ML estimates for real and hypothetical materials (not first-principles results).

BaAl₂O₄ (barium aluminum oxide) (P2₁)
functional: ML-r2SCAN
bulk modulus B: 83 GPa

Ir3Pt3W2 (P2/m)
functional: ML-r2SCAN
bulk modulus B: 326 GPa